Approximate values from a learned model for possibly hypothetical materials

We ran ML-r²SCAN+rVV10 with HSE06 band edges on a cubic Au (110) contact to trigonal HfSe2 (0001) (remark: this method failed a lab check) and found that its electron barrier is 0.17 eV.